Estimates, from a fitted model

# ML-estimated forbidden gap [eV]; ML-estimated formation energy [eV/atom]; ML-estimated modulus of rigidity [GPa]; ML-estimated volume per atom [Å³]
GaV4O8 is 0.56 -2.51 78 10.09
CuGdOS is 2.94 -2.25 46.8 15.69
Ba0.95Mg0.05PSe3 is 2.88 -1.19 13.6 28.6
AlLi3Cs6Sb4 is 1.10 -0.62 7.7 38.1
CsZr0.92W1.08O6 is 3.67 -2.77 44.4 16.49
Ba2ScSbS4.8O1.2 is 2.12 -1.90 23.8 24.3
Cu3S5Sr2Y (C2/m) is 2.18 -1.55 33.4 20.5
K0.25Cs0.75LiMgS2 is 4.17 -1.59 17.2 24.0
As2S0.18Se2.82 is 1.86 -0.16 13.0 25.8
W0.92Cr0.08O2 is 1.05 -2.09 104 11.01
Sn2Ag2CdEu3S9 is 2.00 -1.19 20.9 24.2
Ru0.96Os0.04Sb2 is 0.27 -0.18 82 20.9
MgSbO2Cl is 4.01 -2.06 24.7 17.16
AgScTe0.15Se1.85O6 is 3.93 -1.60 23.1 14.68
Ag2Cr9S11 is 1.09 -0.74 30.3 17.22
AsS0.94Se0.06 (P2_1/c) is 2.24 -0.17 8.1 25.0